Surrogate-model predictions

Formula  Method  Remark  Work of separation [J/m^2]
hexagonal NiSb (101̄1) on a cubic ThP (100) substrate  ML-r²SCAN+rVV10  -  2.19
tetragonal Zr₃Te (110) on an orthorhombic PdGe (111) substrate  ML-r²SCAN+rVV10  -  4.03
Cmcm Y3Ge4(001) on P63/mmc PtSn(10-11)  ML-r²SCAN+rVV10  -  2.66
Os(0001) on TaN(11−20) (ε-TaN structure)  ML-r²SCAN+rVV10  this method has passed no lab check, and failed one on pairs that react  2.83
tetragonal CrO₂ (100) on an orthorhombic MgTe₂O₅ (001) substrate  ML-r²SCAN+rVV10  this method failed a lab check: work of separation  0.6
monoclinic NbSb₂ (201̄) on a cubic Bi₂Ir₂O₇ (100) substrate  ML-r²SCAN+rVV10  -  1.41
cubic Fe (110) on a trigonal GaPO₄ (0001) substrate  ML-r²SCAN+rVV10  this method failed a lab check: work of separation  1.93
cubic Cu (111) on a monoclinic AlNbO₄ (110) substrate  ML-r²SCAN+rVV10  this method failed a lab check: work of separation  0.91
Pnma YF3(010) on P213 FeSi(110)  ML-r²SCAN+rVV10  -  0.38
Pt(111) on MoO3(100) (molybdite structure)  ML-r²SCAN+rVV10  this method failed a lab check: a work of adhesion's change between two substrates  0.67
cubic ZrRu (110) on a cubic CeO₂ (110) substrate  ML-r²SCAN+rVV10  this method failed a lab check: work of separation  2.54
cubic Ir (111) on a trigonal Nd₂O₂Se (011̄1) substrate  ML-r²SCAN+rVV10  this method failed a lab check: work of separation  1.52
tetragonal Fe₂B (101) on an orthorhombic Ru₅Si₃ (010) substrate  ML-r²SCAN+rVV10  -  4.51
cubic ZnCr₂O₄ (100) on an orthorhombic SrHfO₃ (010) substrate  ML-r²SCAN+rVV10  -  2.18
Pm-3m ZrRh3(100) on Pnma Cr3C2(001)  ML-r²SCAN+rVV10  -  5.47
I41/a SrZnF4(001) on Pm-3m KMgH3(100)  ML-r²SCAN+rVV10  -  0.58
cubic Rh (110) on a cubic HfN (100) substrate  ML-r²SCAN+rVV10  -  3.76
cubic LaNi₂ (111) on a cubic Rh (111) substrate  ML-r²SCAN+rVV10  -  3.58
hexagonal ZnO (101̄0) on a trigonal CaSb₂O₆ (101̄1) substrate  ML-r²SCAN+rVV10  -  1.23
Immm Nb3B4(001) on P6/mmm YB2(10-11)  ML-r²SCAN+rVV10  -  3.59
tetragonal CoGa₃ (111) on an orthorhombic Sn₂S₃ (001) substrate  ML-r²SCAN+rVV10  this method failed a lab check: work of separation  0.63
Im-3m V(111) on Pm-3m YZn(100)  ML-r²SCAN+rVV10  -  3.69
R-3m Ti5Al2C3(0001) on P6/mmm YSi2(10-11)  ML-r²SCAN+rVV10  -  3.48
tetragonal MnPd (110) on a cubic Cu (111) substrate  ML-r²SCAN+rVV10  -  3
cubic ScS (100) on a tetragonal SrO₂ (001) substrate  ML-r²SCAN+rVV10  this method failed a lab check: work of separation  4.42
tetragonal CuGaTe₂ (110) on a tetragonal CaZnF₄ (101) substrate  ML-r²SCAN+rVV10  -  0.5
rhombohedral Bi₄Se₃ (0001) on a cubic PrHg (110) substrate  ML-r²SCAN+rVV10  -  1.63
cubic Mo (100) on a cubic BeTe (110) substrate  ML-r²SCAN+rVV10  this method failed a lab check: work of separation  2.28
Cmcm CaAg(001) on R-3m YOF(0001)  ML-r²SCAN+rVV10  this method failed a lab check: work of separation  0.62
tetragonal NbAs (101) on a cubic Ca₃PN (110) substrate  ML-r²SCAN+rVV10  this method failed a lab check: work of separation  1.23
Im-3m Na(100) on P4/nmm WO3(001)  ML-r²SCAN+rVV10  this method failed a lab check: work of separation  2.04
orthorhombic Ru₂Si (100) on a hexagonal VB₂ (101̄1) substrate  ML-r²SCAN+rVV10  -  4.24